- LaY2Ni7Ge14 in P212121, (001) surface: ML-r²SCAN work function 4.3 eV
- monoclinic Y4AlAt5 (310) surface in C2/m, no. 12: ML-r2SCAN+rVV10 work function 3.3 eV